Estimates, from a fitted model

# ML-estimated c lattice parameter [Å]; ML-estimated thermal conductivity [W/(m K)]; ML-estimated formation enthalpy per atom [eV/atom]; ML-estimated Debye temperature [K]; ML-estimated Hill shear modulus [GPa]
I-42m Ag2HgGeTe4 = 12.5 0.70 -0.11 150 13.7
P-31c Sn2Ge3P6O25 = 11.6 4.6 -2.28 490 45.8
R-3m Rh0.3Pt0.7Sr14 = 18.8 1.4 -0.13 130 5.7
I4/mmm YCaBrO2 = 16.2 3.8 -3.36 340 34.8
I4/mmm BaFe2As1.84P0.16 = 13.6 2.4 -0.64 300 41.0
P4/nmm CoEuAsF = 8.8 3.4 -1.92 270 38.6
I4/mmm VSmSr2O6 = 9.9 2.1 -3.23 400 49.8
P4/nmm Tb3B10Co29N4 = 7.2 8 -0.37 470 94
I-42m K2CdSnTe4 = 7.2 0.64 -0.72 140 9.6
P-6 Nd2Ni0.8Fe11.2P7 = 3.85 2.8 -0.67 460 85
I41/amd K2Si3MoSeN3 = 13.4 4.9 -0.88 370 42.8
R3m B4CCl6Se = 8.9 2.7 -0.63 180 5.5
P42/nmc Zn3Sb1.42P0.58 = 10.5 2.3 -0.18 240 24.4
R-3 HfLi2H6O6 = 9.6 1.7 -1.84 430 26.9
P4/ncc NaCu7TeO24S5Cl = 11.0 1.9 -1.30 370 28.6
I41/acd CdH4N2 = 11.5 3.6 -0.15 320 16.4
R-3m RbYb0.1Lu0.9S2 = 28.2 2.2 -2.09 250 30.2
I4/mmm Tm2Sr3Cl2O5 = 21.3 2.3 -3.45 330 41.6
I4/mmm Na3TlF6 = 11.5 2.1 -2.56 290 19.0
R3c Cu6La4Si9O36 = 10.9 3.4 -2.54 450 42.5
P4/mbm PbNi2Er2 = 3.60 22 -0.53 220 34.3
P4/mnc Tl2SeBr6 = 11.2 0.48 -0.54 120 8.2
P-3m1 Bi2Zn2Sr = 7.6 1.9 -0.43 180 16.9
I-4 CdGe0.2Al1.8S4 = 10.4 1.9 -1.14 310 22.6
P63 Gd8H15Ge3ClO25 = 5.4 1.7 -2.37 410 40.3
I-4 BeZnGe2As4 = 11.0 13 -0.20 370 48.5
P63/mmc Sr3P1.1B0.9O2.76 = 14.4 2.6 -2.54 360 37.5
I4/mcm CoNd2GeS5 = 9.7 1.1 -1.48 310 38.2
P4/mmm Ga2Cu0.3Mn0.7 = 5.8 19 -0.16 340 50
I4mm RuSn = 5.8 18 -0.18 310 68
P63/mmc W0.93Mo0.07B2 = 15.0 49 -0.35 640 221
I-42m EuCs2GeS4 = 10.4 1.0 -1.50 170 11.8